Estimated by a model fitted to DFT

| compound | space group | case | theory | hopping barrier for long-range diffusion [eV] |
|---|---|---|---|---|
| TiO2 | I41/amd | interstitially diffusing Mn [+4], anatase | ML-r2SCAN | 1.14 |